Machine-learning estimates, not calculations

{"compound": "tetragonal Sr₂TiO₄ (001) covered by cubic V (110)", "method": "estimated r²SCAN+rVV10", "remark": "this method failed a lab check: work of separation", "interface separation energy [J m⁻²]": 1.57}
{"compound": "cubic TbHg (111) covered by orthorhombic RuB₂ (100)", "method": "estimated r²SCAN+rVV10", "interface separation energy [J m⁻²]": 3.23}